Machine-learning estimates for known or invented materials (not simulated directly).

Calculations on P63/mmc Ti2AlC(0001) on Fm-3m Li2O(111) with ML-r²SCAN+rVV10 (remark: this method failed a lab check) yield a W_sep of 0.74 J m⁻².
Calculations on fcc Ag (110) grown on tetragonal Si3Ge (112) [diamond structure (110)] with ML-r²SCAN+rVV10 (remark: this method failed a lab check) yield a W_sep of 1.90 J m⁻².
With ML-r²SCAN+rVV10, we obtain for rhombohedral RbDyS2 (11-20) grown on cementite-type Cr3C (010) (remark: this method failed a lab check) a W_sep of 2.01 J m⁻².
Calculations on tetragonal BaO2 (001) grown on bcc Nb (110), lattice match 3 with ML-r²SCAN+rVV10 (remark: this method failed a lab check) yield a W_sep of 5.54 J m⁻².